* Cs3AgO2 in Pnnm: ML-r2SCAN + spin-orbit coupling conduction spin splitting coefficient α 0.000 eV Å
* YHf2Cr9 in Cmce: ML-DFT (r2SCAN) formation energy with spin-orbit coupling 0.1 eV/atom
* TiSi4Bi2SeSO11 in P213, cubic, Ti self-interstitial (Ti_{i}), under the most favorable growth conditions for the defect: ML-r2SCAN with HSE06 band edges (remark: further charges may be stable) formation energy with Fermi level at valence band top (charge +1) 2.5 eV
* RhPt6Ge in Fmmm, orthorhombic: ML-DFT (r2SCAN) interband ε2 (1.5 eV) 38